| compound | symmetry | system | theory | result |
|---|---|---|---|---|
| Ca₂Lu₃Ta₃O₁₆ | P6₃/mmc, no. 194 | (0001) slab | ML-r2SCAN | estimated band gap energy at the crystal face 1.53 eV |
| LaAgMnSe₃ | P2₁/m, no. 11 | - | ML-r2SCAN | vibrational Helmholtz energy A_vib at 298 K -51 meV/atom |
| Al₂InAgSe₄ | Pmmm, no. 47 | T/K = 300 | ML-r2SCAN+rVV10 | lattice thermal conductivity of a polycrystal with 100 nm grains 0.74 W m-1 K-1 |
| Cs₂LaPuO₂Se₂ | P4mm, no. 99 | - | ML-r2SCAN | electron effective mass in the ab plane 5.6 m₀ |